Rough figures, taken from calculations and perturbed at random.

The approximate DFT-r2SCAN result for the unrelaxed interfacial separation energy per unit area of a largely disordered Ca gate on amorphous Al₂O₃, interfacial oxygen 4.5 nm⁻² (remark: a learned potential made the glass) is 2.6 J m⁻².
The approximate r2SCAN+rVV10 unrelaxed separation energy per unit area for monolayer MoTe2 on WSi2(110) is 1.5 J m⁻².
Next is a NiAl (110) contact to PbI₂ monolayer, where approximate r2SCAN+rVV10 puts the unrelaxed separation energy per unit area at about 0.40 J m⁻².
If you need the unrelaxed interfacial separation energy per unit area for a Co₃Pt gate on amorphous HfO₂ (remark: a learned potential made the glass), approximate DFT-r2SCAN gives 2.20 J m⁻².
Result for crystalline RuTa on amorphous ZrO2 (remark: a learned potential made the glass), approximate DFT-r2SCAN level, unrelaxed interfacial separation energy per unit area: about 3.0 J m⁻².
Density functional theory with approximate DFT-r2SCAN puts the unrelaxed interfacial separation energy per unit area for a crystalline HfNb gate on amorphous Al₂O₃ (remark: a learned potential made the glass) at about 3.53 J m⁻².
The approximate DFT-r2SCAN number for the unrelaxed interfacial separation energy per unit area of a crystalline TaAlC₂ gate on amorphous HfSiO₄, interfacial oxygen 7 nm⁻² (remark: a learned potential made the glass) is about 1.7 J m⁻².
For the unrelaxed interfacial separation energy per unit area for crystalline Pt on amorphous ZrO2 with 2 O/nm² between them (remark: a learned potential made the glass), the approximate DFT-r2SCAN value is about 1.6 J m⁻².
The approximate DFT-r2SCAN functional places the unrelaxed interfacial separation energy per unit area for a FePd gate on amorphous ZrO₂ (remark: a learned potential made the glass) at 0.97 J m⁻².
According to approximate DFT-r2SCAN, the unrelaxed interfacial separation energy per unit area for a PtRu gate on amorphous HfO₂ (remark: a learned potential made the glass) equals about 1.78 J m⁻².
In the approximate r2SCAN+rVV10 description of a Tl (101̄0) contact to SnSe₂ monolayer, the unrelaxed separation energy per unit area is about 0.95 J m⁻².
The value we adopt for the approximate DFT-r2SCAN unrelaxed interfacial separation energy per unit area of Pb3Sn on amorphous SiO2 (remark: a learned potential made the glass) is 0.21 J m⁻².
Estimated unrelaxed interfacial separation energy per unit area for a crystalline Hf₃MoC₄ gate on amorphous Al₂O₃, interfacial oxygen 2 nm⁻² (remark: a learned potential made the glass) (approximate DFT-r2SCAN): about 3.82 J m⁻².
Question: For monolayer SnS on Ti(10-11) (remark: the sheet didn't stay whole), what is the unrelaxed separation energy per unit area in approximate r2SCAN+rVV10? Answer: 5.4 J m⁻².
What does approximate DFT-r2SCAN give for the unrelaxed interfacial separation energy per unit area of crystalline V3NbC4 on amorphous HfO2 with 7 O/nm² between them (remark: a learned potential made the glass)? about 2.7 J m⁻².
Next is a Zr₃Pt gate on amorphous SiO₂ (remark: a learned potential made the glass), where approximate DFT-r2SCAN puts the unrelaxed interfacial separation energy per unit area at about 3.1 J m⁻².
Evaluating the unrelaxed separation energy per unit area for a HfSiS contact to BiOI monolayer with approximate r2SCAN+rVV10 gives about 0.02 J m⁻².
